Output of a DFT surrogate for materials that may not exist.

ML-r²SCAN with HSE06 band edges gives Zr incorporated on the Dy sublattice in Dy2O3 (C2/m, #12) (growth conditions giving the lowest defect formation energy) (remark: further charges may be stable) an E_f(q = -1, EF = E_VBM) of 6.28 eV.
ML-r²SCAN+rVV10 with HSE06 band edges predicts that C incorporated on the S sublattice in ScInS3 (Cmc2_1, #36) (growth conditions giving the lowest defect formation energy) (remark: further charges may be stable) has an E_f(q = -1, EF = E_VBM) of 5.21 eV.
ML-r²SCAN with HSE06 band edges predicts that C incorporated on the O sublattice in Nb2O5 (C2/m, #12) (growth conditions giving the lowest defect formation energy) (remark: further charges may be stable) has an E_f(q = -1, EF = E_VBM) of 7.75 eV.
ML-r²SCAN with HSE06 band edges gives N incorporated on the O sublattice in KBaYGe2O7 (P2_1/c, #14) (growth conditions giving the lowest defect formation energy) (remark: further charges may be stable) an E_f(q = -1, EF = E_VBM) of 5.12 eV.
ML-r²SCAN with HSE06 band edges predicts that Si incorporated on the As sublattice in AgAs4 (P4_12_12, #92) (growth conditions giving the lowest defect formation energy) (remark: further charges may be stable) has an E_f(q = -1, EF = E_VBM) of 1.15 eV.
ML-r²SCAN with HSE06 band edges predicts that O incorporated on the F sublattice in BaCuSF (P4/nmm, #129) (growth conditions giving the lowest defect formation energy) (remark: further charges may be stable) has an E_f(q = -1, EF = E_VBM) of 1.30 eV.
ML-r²SCAN with HSE06 band edges gives interstitial H in LaTa3O9 (Pnma, #62) (growth conditions giving the lowest defect formation energy) (remark: further charges may be stable) an E_f(q = -1, EF = E_VBM) of 5.15 eV.
ML-r²SCAN with HSE06 band edges gives interstitial F in TlTaF6 (Pa-3, #205) (growth conditions giving the lowest defect formation energy) (remark: further charges may be stable) an E_f(q = -1, EF = E_VBM) of 3.55 eV.
ML-r²SCAN with HSE06 band edges gives Cd on the Ga site in LiCd2GaO4 (I-42m, #121) (growth conditions giving the lowest defect formation energy) (remark: further charges may be stable) an E_f(q = -1, EF = E_VBM) of 3.26 eV.
ML-r²SCAN+rVV10 with HSE06 band edges predicts that Li incorporated on the Sr sublattice in SrAu2S2 (I4_1/amd, #141) (growth conditions giving the lowest defect formation energy) (remark: further charges may be stable) has an E_f(q = -1, EF = E_VBM) of 1.54 eV.
ML-r²SCAN with HSE06 band edges predicts that Si incorporated on the Ge sublattice in ZnGeP2 (I-42d, #122) (growth conditions giving the lowest defect formation energy) (remark: further charges may be stable) has an E_f(q = -1, EF = E_VBM) of 2.41 eV.
ML-r²SCAN with HSE06 band edges predicts that W incorporated on the O sublattice in brownmillerite Sr2ScGaO5 (growth conditions giving the lowest defect formation energy) (remark: further charges may be stable) has an E_f(q = -1, EF = E_VBM) of 9.25 eV.
ML-r²SCAN with HSE06 band edges predicts that interstitial H in Li2PuNb2As2O14 (P-1) (in the growth that favours it most) (remark: further charges may be stable) has an E_f(q = -1, EF = E_VBM) of 4.23 eV.
ML-r²SCAN with HSE06 band edges predicts that interstitial Fe in Ba3Fe2F12 (Pnnm, #58) (growth conditions giving the lowest defect formation energy) (remark: further charges may be stable) has an E_f(q = -1, EF = E_VBM) of 7.71 eV.
ML-r²SCAN+rVV10 with HSE06 band edges predicts that Sb vacancy in Sr3ScInSb4 (C2) (in the growth that favours it most) (remark: further charges may be stable) has an E_f(q = -1, EF = E_VBM) of 2.55 eV.
ML-r²SCAN+rVV10 with HSE06 band edges predicts that Fe incorporated on the Sn sublattice in SnS2 (P-3m1, #164) (growth conditions giving the lowest defect formation energy) (remark: further charges may be stable) has an E_f(q = -1, EF = E_VBM) of 2.59 eV.
ML-r²SCAN with HSE06 band edges predicts that Sr on Al's site in Sr3AlN3 (P63/m) (in the growth that favours it most) (remark: further charges may be stable) has an E_f(q = -1, EF = E_VBM) of 4.20 eV.
ML-r²SCAN with HSE06 band edges predicts that Mn incorporated on the In sublattice in CuMg2InTe4 (I-42m, #121) (growth conditions giving the lowest defect formation energy) (remark: further charges may be stable) has an E_f(q = -1, EF = E_VBM) of 1.11 eV.
ML-r²SCAN+rVV10 with HSE06 band edges gives Al on Pb's site in Pb2Sn3O8 (C2/m) (in the growth that favours it most) (remark: further charges may be stable) an E_f(q = -1, EF = E_VBM) of 5.31 eV.
ML-r²SCAN with HSE06 band edges gives F incorporated on the O sublattice in orthorhombic Al2Mo3O12 (growth conditions giving the lowest defect formation energy) (remark: further charges may be stable) an E_f(q = -1, EF = E_VBM) of 7.30 eV.
ML-r²SCAN with HSE06 band edges predicts that H incorporated on the O sublattice in CaNb2O4 (Pbcm, #57) (growth conditions giving the lowest defect formation energy) (remark: further charges may be stable) has an E_f(q = -1, EF = E_VBM) of 2.09 eV.
ML-r²SCAN with HSE06 band edges gives N incorporated on the Se sublattice in CuZn2AlSe4 (I-42m, #121) (growth conditions giving the lowest defect formation energy) (remark: further charges may be stable) an E_f(q = -1, EF = E_VBM) of 3.44 eV.
ML-r²SCAN with HSE06 band edges predicts that N incorporated on the S sublattice in CaCu2S2 (P-3m1, #164) (growth conditions giving the lowest defect formation energy) (remark: further charges may be stable) has an E_f(q = -1, EF = E_VBM) of 3.85 eV.
ML-r²SCAN with HSE06 band edges predicts that Si incorporated on the S sublattice in CdS (Fm-3m, #225) (growth conditions giving the lowest defect formation energy) (remark: further charges may be stable) has an E_f(q = -1, EF = E_VBM) of 4.16 eV.
ML-r²SCAN with HSE06 band edges predicts that a vacant Be site in MgBe3Te4 (I-42m, #121) (growth conditions giving the lowest defect formation energy) (remark: further charges may be stable) has an E_f(q = -1, EF = E_VBM) of 2.14 eV.
ML-r²SCAN with HSE06 band edges gives Sc incorporated on the Co sublattice in SrCoF4 (Cmc2_1, #36) (growth conditions giving the lowest defect formation energy) (remark: further charges may be stable) an E_f(q = -1, EF = E_VBM) of 7.01 eV.
ML-r²SCAN with HSE06 band edges predicts that interstitial H in Sr12Cr12Ga6O37 (R3, #146) (growth conditions giving the lowest defect formation energy) (remark: further charges may be stable) has an E_f(q = -1, EF = E_VBM) of 3.43 eV.
ML-r²SCAN with HSE06 band edges gives N incorporated on the O sublattice in Ba2ZnO3 (C2/c, #15) (growth conditions giving the lowest defect formation energy) (remark: further charges may be stable) an E_f(q = -1, EF = E_VBM) of 4.28 eV.
ML-r²SCAN with HSE06 band edges gives interstitial H in Zn2SeS (P-4m2) (in the growth that favours it most) (remark: further charges may be stable) an E_f(q = -1, EF = E_VBM) of 4.15 eV.
ML-r²SCAN with HSE06 band edges gives Ca on Rb's site in RbSn2(PO4)3 (R-3) (in the growth that favours it most) (remark: further charges may be stable) an E_f(q = -1, EF = E_VBM) of 7.28 eV.
ML-r²SCAN with HSE06 band edges predicts that Cl incorporated on the Se sublattice in Cu2B2SeS3 (C2, #5) (growth conditions giving the lowest defect formation energy) (remark: further charges may be stable) has an E_f(q = -1, EF = E_VBM) of 4.47 eV.
ML-r²SCAN+rVV10 with HSE06 band edges gives In on the Hg site in HgIn2Se2S2 (P1, #1) (growth conditions giving the lowest defect formation energy) (remark: further charges may be stable) an E_f(q = -1, EF = E_VBM) of 2.78 eV.